Estimated by a model fitted to DFT

| Formula | System | Method | Remark | Result |
|---|---|---|---|---|
| 4H-SiC | single Cr interstitial immediately neighbouring the Zn-on-Si substitution | ML-predicted HSE06 | - | binding energy at E_F = mid-gap 2.24 eV |
| monoclinic HfO2 | nearest-neighbor pair of an extra, interstitial nickel atom and iodine at an oxygen site | estimated HSE06 | shallow levels aren't counted | transition level above valence band (-2/-3) 5.59 eV |
| α-Al2O3 | interstitial Fe atom as a nearest neighbour of Ge substituting for Al | ML-HSE06 | shallow levels aren't counted | 0/-1 level relative to the VBM 5.58 eV |